Estimates, from a fitted model

# ML-estimated Young's modulus [GPa]; ML-estimated formation enthalpy [eV/at.]
Nb<sub>4.88</sub>Co<sub>8.12</sub> 250 -0.18
YbMn8Hg15 73 -0.05
Ti<sub>3</sub>Si<sub>0.74</sub>Sn<sub>0.26</sub>C<sub>2</sub> 310 -0.9
AlFe<sub>0.38</sub>Mn<sub>1.62</sub>B<sub>2</sub> (space group Cmmm) 260 -0.42
CsTiCd5H 46 -0.11
HoMn<sub>6</sub>Si<sub>5.7</sub>Ga<sub>0.3</sub> 270 -0.43
Dy<sub>3</sub>P<sub>0.1</sub>Ta<sub>0.9</sub>O<sub>7</sub> (space group Fm-3m) 210 -3.7
InRu 190 -0.06
Zr<sub>0.63</sub>Ti<sub>0.37</sub>C 420 -1.0
FeW<sub>2</sub> 330 0.08
Bi<sub>0.8</sub>Fe<sub>1.2</sub>O<sub>3</sub> 110 -1.5
Nb<sub>0.4</sub>Ti<sub>0.6</sub>N 440 -1.6
Hf<sub>2</sub>TaC<sub>3</sub> (space group Pbam) 490 -1.0
ordered SrSi<sub>0.25</sub>Ge<sub>0.75</sub> 72 -0.61
GaCuEr 130 -0.54
SmLiSe₄O₁₂ 50 -1.5